Formula  Space group  System  Functional  Remark  Result
GaSb (001) with an Y3Si5 overlayer  -  -  ML-DFT (r2SCAN)  -  interface energy per unit area 0.2 J/m²
Al (100)/1L PtSe2 junction  -  -  ML-r²SCAN+rVV10 with HSE06 band edges  this method failed a lab check  n-type barrier height 0.9 eV
Hg0.6875Cd0.0625Mg0.25S0.875Se0.125/GaAs1−xPx (x = 0.25) heterostructure, pseudomorphic on GaAs(001)  -  -  ML-HSE06+SOC  this method failed a lab check  band offset CBM(second layer) − CBM(first layer) 1.1 eV
bilayer Pd(OH)2  -  -  ML-r²SCAN+rVV10  this method failed a lab check  separation energy per unit area 0.73 J/m²
amorphous SiO2/HfO2 interface modified by an oxide layer of 75 at.% Ti and 25 at.% Al on a cation basis  -  -  ML-DFT (r2SCAN)  a learned potential made the glass; this method failed a lab check; the HfO2 is largely crystalline  shift in threshold voltage 0.01 V
Ga6Te3As4Se(1-10) slab  P1  -  ML-r²SCAN+rVV10  -  surface energy γ 0.6 J/m²
Ge2ON2  Pnma  Cl on O's site  ML-DD-RSH-CAM  further charges may be stable  trap level Et − Ev (0/1+) 4.3 eV
Al2BiAs  R-3  -  ML-r²SCAN+rVV10  -  estimated bandgap energy 0.7 eV
Hf4TeO10  P-1  -  ML-DFT (r2SCAN)  -  static dielectric constant κ 24
In0.125Al0.875As0.875P0.125/AlAs0.875Sb0.125 on AlAs0.5Sb0.5(001)  -  -  ML-HSE06+SOC  this method failed a lab check  band offset VBM(first layer) − VBM(second layer) -0.1 eV
amorphous bismuth-arsenic-antimony (25 at.% Bi, 48 at.% As and 27 at.% Sb)  -  -  ML-r²SCAN+rVV10  a learned potential made the glass  density 6.5 g/cm3
largely disordered Sc3Pt/a-HfO2 gate stack  -  -  ML-DFT (r2SCAN)  a learned potential made the glass  unrelaxed Wad 4.3 J/m²